Estimates, from a fitted model

# ML-estimated thermal conductivity κ [W/m·K]; ML-estimated formation enthalpy [eV/atom]; ML-estimated θ_D [K]; ML-estimated shear modulus [GPa]
Zr$_3$Ru$_3$O$_4$ 9.9 -2.0 399 92
Sc0.6Yb1.4Si2O7 3.93 -3.5 530 69
Mg$_2$C$_{0.49}$Si$_{0.51}$ 5.7 -0.15 659 65
F-43m ZrCuGe 15.2 -0.64 410 77
Ir2Au 52 0.22 286 102
Ge$_{2.94}$Si$_{0.06}$N$_{3.71}$O$_{0.22}$ 19.1 -0.33 581 88
Sr3Tl2O6 1.73 -2.1 302 42.2
Cr$_{1.92}$Fe$_{0.08}$O$_3$ 11.8 -2.3 685 112
PrNi$_2$P$_2$ 18.9 -1.0 412 75
InSb2Te3As 0.55 -0.19 172 16.7
Si0.4Bi0.6 8.7 0.08 142 14.5
P7SnAu3 3.07 -0.13 302 45.7
Sr4ErCo3O10 2.13 -2.5 378 52
Sc$_{0.15}$Ga$_{0.85}$N 15.3 -0.9 588 94
K$_2$CdSiTe$_4$ 0.68 -0.73 154 10.5
Te$_6$Tl$_9$Y 0.450 -0.47 122 14.6